Calculated results with some random noise added

Calculations on the nearest-neighbour pair of Mg substituting for Hf and one Ba atom in place of a host Hf atom in monoclinic HfO2 with approximate HSE06 (remark: the host may rearrange around Ba_Hf–Mg_Hf(0); the host may rearrange around Ba_Hf(0)) yield an energy lowering upon pairing, Ba_Hf(0) + Mg_Hf(0) → Ba_Hf–Mg_Hf(0) of 1.37 eV.
Calculations on a nearest-neighbor pair of interstitial hydrogen and a Mn_Ga substitution in wurtzite GaN with approximate HSE06 yield a binding energy, neutral complex from neutral partners of 1.99 eV.
Calculations on the Ge_La-Si_La complex in A-La2O3 with approximate HSE06 yield a binding energy for all-neutral constituents of 2.56 eV.
Calculations on the B_Al-V_N pair in wurtzite AlN (P63mc) with approximate HSE06 (remark: B_Al–v_N can rearrange into a lower defect) yield a neutral complex dissociation energy of 0.93 eV.